ML-r²SCAN+U gives a neutral O vacancy in Na3W4O4(PO4)5 (Cc) (O-rich) a defect formation enthalpy ΔHf of 4.18 eV.
ML-DFT (r2SCAN) predicts that a neutral Ga vacancy in AgMgGaTe3 (I-42d) (Ga-rich) has a defect formation enthalpy ΔHf of 2.97 eV.
ML-DFT (r2SCAN) gives a neutral vacancy on the Sc sublattice in NiO6Sc3 (R-3) (μ_Sc at the Sc-rich limit) a defect formation enthalpy ΔHf of 12.01 eV.
ML-DFT (r2SCAN) gives a neutral Si vacancy in Rh4GeSi3 (R3) (Si-rich) a defect formation enthalpy ΔHf of 1.64 eV.
ML-r²SCAN+rVV10 predicts that a neutral vacancy on the S sublattice in CuHg2InS4 (Pmn2_1) (μ_S at the S-rich limit) has a defect formation enthalpy ΔHf of 1.51 eV.
ML-DFT (r2SCAN) gives a neutral vacancy on the Hf sublattice in CdHfTe (P4/nmm) (μ_Hf at the Hf-rich limit) a defect formation enthalpy ΔHf of 1.42 eV.
ML-DFT (r2SCAN) predicts that a neutral vacancy on the O sublattice in AlB2GaO6 (C2) (μ_O at the O-rich limit) has a defect formation enthalpy ΔHf of 5.22 eV.
ML-DFT (r2SCAN) predicts that a neutral vacancy on the O sublattice in Hf3OZn3 (Fd-3m) (μ_O at the O-rich limit) has a defect formation enthalpy ΔHf of 5.96 eV.
ML-DFT (r2SCAN) predicts that a neutral vacancy on the O sublattice in NaO4Os (I4_1/a) (μ_O at the O-rich limit) has a defect formation enthalpy ΔHf of 2.01 eV.
ML-DFT (r2SCAN) gives a neutral vacancy on the Ge sublattice in AuGd2Ge (Amm2) (μ_Ge at the Ge-rich limit) a defect formation enthalpy ΔHf of 2.62 eV.
ML-DFT (r2SCAN) gives a neutral vacancy on the Zn sublattice in S8Sc5Zn (F-43m) (μ_Zn at the Zn-rich limit) a defect formation enthalpy ΔHf of 0.57 eV.
ML-DFT (r2SCAN) gives a neutral Sb vacancy in MoSbPt (C2/c) (Sb-rich) a defect formation enthalpy ΔHf of 3.06 eV.
ML-r²SCAN+rVV10 gives a neutral vacancy on the S sublattice in HfS5Sm2 (Pnma) (μ_S at the S-rich limit) a defect formation enthalpy ΔHf of 3.66 eV.
ML-DFT (r2SCAN) gives a neutral vacancy on the Al sublattice in gadolinium aluminum garnet (GAG) (μ_Al at the Al-rich limit) a defect formation enthalpy ΔHf of 12.18 eV.
ML-DFT (r2SCAN) gives a neutral vacancy on the Te sublattice in AlIn2Te (R-3m) (μ_Te at the Te-rich limit) a defect formation enthalpy ΔHf of 1.80 eV.
ML-hybrid DFT (HSE06) gives a neutral vacancy on the O sublattice in B2O8Si2Sr (P-1) (μ_O at the O-rich limit) a defect formation enthalpy ΔHf of 5.63 eV.
ML-DFT (r2SCAN) gives a neutral vacancy on the O sublattice in Li7O24V8 (P2) (μ_O at the O-rich limit) a defect formation enthalpy ΔHf of -0.23 eV.
ML-r²SCAN+rVV10 gives a neutral In vacancy in In4Se3Te (P63mc) (In-rich) a defect formation enthalpy ΔHf of 2.07 eV.
ML-DFT (r2SCAN) predicts that a neutral vacancy on the N sublattice in N2Ti3Zr (Immm) (μ_N at the N-rich limit) has a defect formation enthalpy ΔHf of 4.44 eV.
ML-DFT (r2SCAN) gives a neutral vacancy on the N sublattice in MgN2Th (P4/mmm) (μ_N at the N-rich limit) a defect formation enthalpy ΔHf of 2.69 eV.
ML-DFT (r2SCAN) gives a neutral vacancy on the Hg sublattice in AsHgNaS4 (I-4) (μ_Hg at the Hg-rich limit) a defect formation enthalpy ΔHf of 2.13 eV.
ML-DFT (r2SCAN) gives a neutral Nb vacancy in Ta2NbRh (Fm-3m) (Nb-rich) a defect formation enthalpy ΔHf of 2.92 eV.
ML-DFT (r2SCAN) gives a neutral vacancy on the Pd sublattice in PdRh2Ta (P4/mmm) (μ_Pd at the Pd-rich limit) a defect formation enthalpy ΔHf of 2.24 eV.
ML-HSE06+D3 predicts that a neutral vacancy on the Te sublattice in BScTe3 (Cmc2_1) (μ_Te at the Te-rich limit) has a defect formation enthalpy ΔHf of 2.43 eV.